TaSi2(0001) (P6_422)/SrTl(111) (Pm-3m) stack / ML-r2SCAN+rVV10 / contact potential 0.9 eV